All values below are estimates from a machine-learned model of what the named method would give, not calculations or measurements. Some random noise has been added.

Turning to TiN(001) coated with Pd(001), with 8.4 Ti atoms per square nanometre at the boundary (remark: this method has passed no lab check, and failed one on pairs that react), the ML-predicted r2SCAN+rVV10 work of separation (relaxed, with the impurity staying on whichever surface gives the lower energy) amounts to about 3.4 J m-2.
With the ML-predicted HSE06 functional, the binding energy for neutral pair from neutral constituents (positive means attraction) for the W_Sn-Sb_Sn associate in rutile SnO₂ works out to 1.60 eV.
The ML-predicted r²SCAN value of the relaxed work of separation for In(101) on MgF₂(110) with S at a coverage of 0.45 ML between them (remark: not checked against measurements) is about 0.54 J m-2.
Next is substitutional Sn on the Si site at the junction of Ta₀.₉Nb₀.₁O₂.₅ and Si(001) (remark: an idealized interface; a learned potential made the glass), where ML-predicted r²SCAN puts the segregation energy (minimum dopant energy over interface sites minus its energy within the semiconductor) at -0.5 eV.
In the ML-predicted HSE06 description of the Ag_Zr–V_Hf center in monoclinic ordered Hf₀.₅Zr₀.₅O₂ (Pc, #7, an ordered alloy), the Eb for neutral defects (positive if bound) is about 0.6 eV.
The short answer is that the ML-predicted HSE06 complex binding energy (positive if bound) for neutral defects for Nᵢ-Be_Ca in cubic CaF₂ is 1.8 eV.
We report the ML-predicted r²SCAN relaxed work of separation (impurity left on the energetically preferred surface) for a film of Ru(0001) on baddeleyite-type HfO₂(001) with Mg impurities at 1.3e15 cm⁻² at the interface (remark: not checked against measurements) as 1.02 J m-2.
The ML-predicted r²SCAN prediction for the segregation energy per atom (most stable interface position minus a position inside the semiconductor) of Pt at an interstitial site located at the Si(001)/Y₂O₃ boundary (remark: an idealized interface; a learned potential made the glass) is about -0.6 eV.
We report the ML-predicted HSE06 trapping energy (energy released when the neutral cluster binds one more neutral interstitial) for diamond cubic silicon (Fd3̄m, #227) containing interstitial Cl attached to a complex of one vacancy and four Al on adjoining lattice sites as about 5.5 eV.
Result for Ti on La's site next to interstitial H in hexagonal La2O3 (P-3m1), ML-predicted HSE06 level, binding energy (positive if they attract) (between neutral defects): 1.9 eV.
Turning to an interstitial H atom where Sb meets Si(001) (remark: an idealized interface), the ML-predicted r²SCAN segregation energy (minimum dopant energy over interface sites minus its energy within the semiconductor) amounts to -0.4 eV.
Entry for one Cu atom in an interstitial position at the Mo₃Ga/Si(111) interface (remark: an idealized interface): ML-predicted r²SCAN segregation energy = about -1.84 eV.
We consider a La_Ge-Zn_Ge pair in diamond-cubic Ge, for which the ML-predicted HSE06 binding energy Eb (positive if bound) for neutral pair from neutral constituents is about 1.21 eV.
For the Ni(001)/baddeleyite-type HfO₂(001) boundary decorated with F at 5.7 atoms per nm² (remark: this method failed a lab check: a work of adhesion's change between two substrates), the ML-predicted r2SCAN+rVV10 relaxed adhesion energy (work per area to split the interface, minimized over which surface keeps the impurity) is 2.1 J m-2.
This section concerns the Os(0001)-on-Pt-ended PtCoO₂(0001) interface carrying 1.0e15 H atoms per square centimetre (remark: this method has passed no lab check, and failed one on pairs that react), whose film-substrate work of separation (including relaxation, with the impurity remaining on the surface where it is more stable) in ML-predicted r2SCAN+rVV10 is 3.10 J m-2.
